Within ML-r2SCAN, Ru5B in P-62m is found to have a shear wave velocity of 3.75 km s⁻¹. Within ML-r2SCAN, trigonal Gd3Y3Sc22Ag6 in P-3 is found to have a shear wave velocity of 2.41 km s⁻¹. monoclinic Hf2FeGeSi in C2/m was studied in ML-r2SCAN, where its shear wave velocity equals 2.94 km s⁻¹. EuIrGe in Cmmm was studied in ML-r2SCAN, where its shear wave velocity equals 1.94 km s⁻¹.